Estimates, from a fitted model

# ML-estimated band gap E_g [electron volts]; ML-estimated formation enthalpy [eV/atom]; ML-estimated compression modulus [GPa]; ML-estimated Young modulus [GPa]; ML-estimated Debye temperature [kelvins]
La2HgZrS8Sn: 1.9 -1.54 54 67 252
HfS1.9Te0.1: 1.5 -1.73 38.5 63 230
RuSi0.82Ge0.18: 0.29 -0.60 206 260 466
Pb0.95Ni0.05Cl2: 3.9 -1.22 31.5 27 151
CsEr0.92Ho0.08ZnSe3: 2.5 -1.62 27.7 42 180
KTb9(Cd2S9)2: 2.4 -1.92 68 63 240
Ag1.85Na0.15S: 1.1 -0.19 56 35 165
Mg2(SO3)F2: 7.6 -2.74 63 90 516